Cs2MgS2O6 (P1) / ML-DFT (r2SCAN) / electron effective mass m_e* along the c direction 2.0 m0
Mg2Al3Tl3Te7Se (I-42d) / ML-r²SCAN+rVV10 / electron effective mass m_e* along the c direction 0.6 m0
BaCuVO4(OH) (Pnma) / ML-DFT (r2SCAN) / electron effective mass m_e* along the c direction 10 m0
NaCuZrS3 (Cmcm) / ML-DFT (r2SCAN) / electron effective mass m_e* along the c direction 5 m0